README: all listed values are machine-learned estimates of what the stated method would give and should not be cited as calculations or measurements. Some random noise has been added.

Property: binding energy (positive if bound) for neutral pair from neutral constituents; system: P replacing Sc neighboring a Cu interstitial defect (P(Sc)–Cu(i)) in cubic Sc2O3 (Ia-3, cubic); ML-HSE06 value: 1.8 eV.
The bulk-to-interface segregation energy for the iron interstitial at the interface that Si(111) forms with Ni3Ge (Cu3Au type) (remark: an idealized interface), according to ML-r²SCAN, is -2.32 eV.
The ML-r²SCAN value of the relaxed separation energy per unit area for orthorhombic perovskite-structured LaScO3(100) coated with W(110), with 3.3e14 atoms/cm² of magnesium at the boundary (remark: not checked against measurements) is 0.7 J/m^2.
For the pairing energy for neutral pair from neutral constituents (positive means attraction) for the Ag<sub>Ge</sub>–Zr<sub>Si</sub> pair in zinc-blende SiGe (ordered mixed crystal), the ML-HSE06 value is 1.73 eV.
Property: binding energy (positive if they attract) (between neutral defects); system: a Cd–Cd defect pair (CdGe–CdGe) in diamond-cubic germanium (Fd-3m); ML-HSE06 value: 1.1 eV.
